Estimated by a model fitted to DFT

Q: What does estimated r²SCAN+rVV10 give for I41/amd Sn(110) on P42/mnm TiO2(110) (remark: this method failed a lab check: work of separation)?
A: The work of separation is 0.7 J/m².

Task: estimate the estimated r²SCAN+rVV10 result for the interface between V (110) and Mg-terminated KMgF3 (001) (cubic perovskite type) (remark: this method failed a lab check: a work of adhesion's change between two substrates).
Answer: work of separation 0.62 J/m²

Task: estimate the estimated r²SCAN+rVV10 result for Fm-3m Ag(111) on R-3m CuGaO2(11-20) (remark: this method failed a lab check: work of separation).
Answer: work of separation 1.24 J/m²

Task: estimate the estimated r²SCAN+rVV10 result for Pnnm CuSe2(101) on Fm-3m ZrN(100).
Answer: work of separation 1.95 J/m²

Q: What does estimated r²SCAN+rVV10 give for a film of B35 CoSn (20-21) on CaF2-type NiSi2 (110)?
A: The work of separation is 2.31 J/m².

Task: estimate the estimated r²SCAN+rVV10 result for the interface between Zn (0001) and Bi2O3 (010) (bismite type) (remark: this method failed a lab check: a work of adhesion's change between two substrates).
Answer: work of separation 0.53 J/m²

Task: estimate the estimated r²SCAN+rVV10 result for I4/m Hf5Te4(110) on Pm-3m SrHg(100).
Answer: work of separation 1.02 J/m²

Q: What does estimated r²SCAN+rVV10 give for P63/mmc Cd(10-10) on Fm-3m LaTe(100)?
A: The work of separation is 1.03 J/m².